{"formula": "potassium zirconium telluride (K2ZrTe3)", "sg": "C2/m", "xc": "ML-r2SCAN shifted to the HSE06 gap", "V-number": 5.48}
{"formula": "FrVO(SO4)2", "sg": "P212121", "xc": "ML-r2SCAN shifted to the HSE06 gap", "V-number": 12.7}
{"formula": "lithium calcium iron oxide (LiCa3FeO6)", "sg": "R-3c", "xc": "ML-r2SCAN shifted to the HSE06 gap", "V-number": 6.7}
{"formula": "CoTiTeO6", "sg": "P-31c", "xc": "ML-r2SCAN+U shifted to the HSE06 gap", "V-number": 20.6}
{"formula": "SnAlF5", "sg": "P212121", "xc": "ML-r2SCAN+U shifted to the HSE06 gap", "V-number": 36.9}
{"formula": "magnesium mercury iodide (MgHgI4)", "sg": "R-3m", "xc": "ML-r2SCAN+U+rVV10 shifted to the HSE06 gap", "V-number": 11.2}
{"formula": "LaHBr2", "sg": "P63/mmc", "xc": "ML-r2SCAN shifted to the HSE06 gap + SOC", "V-number": 25.3}
{"formula": "cadmium nickel chloride (CdNi3Cl8)", "sg": "R-3m", "xc": "ML-r2SCAN+rVV10 shifted to the HSE06 gap", "V-number": 33.3}
{"formula": "cesium rubidium gallium bromide (CsRbGa2Br8)", "sg": "R-3", "xc": "ML-r2SCAN+rVV10 shifted to the HSE06 gap", "V-number": 32.0}
{"formula": "C15H12Cl2O", "sg": "P-1", "xc": "ML-r2SCAN+rVV10 shifted to the HSE06 gap", "V-number": 16.2}
{"formula": "Zn3H16C9N20", "sg": "P21/c", "xc": "ML-r2SCAN shifted to the HSE06 gap + SOC", "V-number": 38.5}
{"formula": "K2BeSi4O10", "sg": "P21/c", "xc": "ML-r2SCAN shifted to the HSE06 gap", "V-number": 82}
{"formula": "thallium gallium oxide (TlGa3O6)", "sg": "Pbcn", "xc": "ML-r2SCAN+U shifted to the HSE06 gap", "V-number": 17.5}
{"formula": "lanthanum cobalt oxide (La3CoO6)", "sg": "Cmc21", "xc": "ML-r2SCAN+U shifted to the HSE06 gap", "V-number": 23.4}
{"formula": "AgSeBr7", "sg": "P1", "xc": "ML-r2SCAN+U+rVV10 shifted to the HSE06 gap", "V-number": 4.52}
{"formula": "C5H4BrClMnN", "sg": "P21/c", "xc": "ML-r2SCAN+rVV10 shifted to the HSE06 gap", "V-number": 30.6}
{"formula": "Sr2Zn4H14C4S7", "sg": "Pna21", "xc": "ML-r2SCAN+rVV10 shifted to the HSE06 gap", "V-number": 27.4}
{"formula": "BaSr3Li4F12", "sg": "Cmcm", "xc": "ML-r2SCAN shifted to the HSE06 gap", "V-number": 107}
{"formula": "AuGeF6", "sg": "P-1", "xc": "ML-r2SCAN shifted to the HSE06 gap", "V-number": 30.9}
{"formula": "SrCuVO4(OH)", "sg": "P212121", "xc": "ML-r2SCAN+U shifted to the HSE06 gap", "V-number": 28.6}
{"formula": "C14H6Br2S4", "sg": "P21/c", "xc": "ML-r2SCAN+rVV10 shifted to the HSE06 gap", "V-number": 8.3}
{"formula": "Ba2TeRu6O12", "sg": "R-3", "xc": "ML-r2SCAN+U shifted to the HSE06 gap", "V-number": 7.6}
{"formula": "LaLi(SO4)2", "sg": "P-3m1", "xc": "ML-r2SCAN shifted to the HSE06 gap", "V-number": 69}
{"formula": "beryllium manganese oxide (Be4MnO5)", "sg": "R3m", "xc": "ML-r2SCAN+U shifted to the HSE06 gap", "V-number": 42.2}
{"formula": "Mg2SeF2", "sg": "P-4n2", "xc": "ML-r2SCAN shifted to the HSE06 gap", "V-number": 23.6}
{"formula": "lithium gallium molybdenum oxide (LiGaMo2O8)", "sg": "C2/c", "xc": "ML-r2SCAN shifted to the HSE06 gap", "V-number": 22.3}
{"formula": "Rb8V4FeCo2PtO20", "sg": "P1", "xc": "ML-r2SCAN+U shifted to the HSE06 gap", "V-number": 18.5}
{"formula": "KLuMo2O8", "sg": "C2/c", "xc": "ML-r2SCAN shifted to the HSE06 gap", "V-number": 26.6}
{"formula": "sodium hafnium sulfide (Na2HfS3)", "sg": "C2/m", "xc": "ML-r2SCAN shifted to the HSE06 gap", "V-number": 11.4}
{"formula": "K3MnCl5", "sg": "I4/mcm", "xc": "ML-r2SCAN+U+rVV10 shifted to the HSE06 gap", "V-number": 44.4}
{"formula": "potassium samarium sulfide (KSmS2)", "sg": "R-3m", "xc": "ML-r2SCAN+rVV10 shifted to the HSE06 gap", "V-number": 14.7}
{"formula": "Li3Mo(SO4)2", "sg": "P-3m1", "xc": "ML-r2SCAN+U shifted to the HSE06 gap", "V-number": 40.5}